Calculated results with some random noise added

monoclinic HfO2, F(O)–H(i) pair by approximate DFT-HSE06 -> binding energy (positive if they attract) (F_O(+1) + H_i(+1) → F_O–H_i(+2)) -0.2 eV
β-SiC, Al(Si)–B(C) pair by approximate DFT-HSE06 (remark: Al_Si(0) may not be converged) -> binding energy (positive if they attract) (Al_Si(0) + B_C(0) → Al_Si–B_C(0)) 1.12 eV